The numbers that follow are not calculations or measurements: all are machine-learned estimates of what the specified method would give. Some random noise has been added.

In this work, the complex binding energy (sum of the two neutral formation energies minus that of the neutral pair) for a defect pair in silicon with the Be-on-Si substitution next to In on a host lattice site at the ML-predicted HSE06 level is 0.6 eV.
The defect-pair binding energy (all species neutral, positive for attraction) obtained with ML-predicted HSE06 for silicon containing substitutional F on the Si site and Na on a host lattice site as nearest neighbours is about 3.8 eV.
ML-predicted HSE06 | the Cl interstitial added to the Sb4V complex in silicon | trapping energy (energy released when the neutral cluster binds one more neutral interstitial) | about 0.72 eV
Entry for a layer of Sb(0001) on a substrate of W2C(111) (ζ-Fe2N structure) with 1.50 ML of B sandwiched between them (remark: not checked against measurements): ML-predicted r2SCAN relaxed separation work (lower of the values for leaving the impurity on the film or on the substrate) = 0.86 J/m².
Evaluating the relaxed work of separation (impurity left on the energetically preferred surface) for a layer of NiAl(110) on a substrate of LaScO3(100) (orthorhombic perovskite structure) with F at a coverage of 0.62 ML sandwiched between them (remark: not checked against measurements) with ML-predicted r2SCAN gives 1.6 J/m².
Our ML-predicted r2SCAN estimate of the energy of segregation (dopant at the optimal interface site minus dopant in the semiconductor) for a substitutional C atom at the MnSi/Ge(001) interface (remark: an idealized interface) is -1.5 eV.
The ML-predicted r2SCAN relaxed film-substrate work of separation for a film of Rh(111) on Al2O3(0001) (corundum structure) with O at an areal density of 10.2 nm^-2 at the interface (remark: not checked against measurements) is 0.8 J/m2.
Modelling SiGe, ordered as zinc blende (the real alloy is random) with the Nb_Ge substitutional defect sitting right next to an interstitial Na atom with ML-predicted HSE06, one finds that the pairing energy (isolated neutral defects minus neutral pair, positive if bound) is 0.9 eV.
We report the ML-predicted r2SCAN relaxed separation energy per unit area for the Ba(110)/Sc2O3(110) (bixbyite structure) interface with Mn at 3/4 monolayer coverage (remark: not checked against measurements) as 0.3 J/m2.
The ML-predicted r2SCAN value of the interfacial dopant segregation energy for one Hf atom in an interstitial position at the junction of alpha-FeSi2 and Si(001) (remark: an idealized interface) is -2.7 eV.
What does ML-predicted HSE06 give for the neutral-state binding energy of a complex of In occupying one La site and a single Pt interstitial at nearest-neighbour separation in LaAlO3? 2.72 eV.
Density functional theory with ML-predicted r2SCAN puts the segregation energy (energy change on moving the dopant from inside the semiconductor to its most stable interface site) for Sr on Si(110) with Hf at an interstitial site at the interface (remark: an idealized interface) at about -1.35 eV.
Evaluating the dopant segregation energy for a single Mg atom replacing Si at an interface site in the TiRh3/Si(001) stack (remark: an idealized interface) with ML-predicted r2SCAN gives about -3.90 eV.
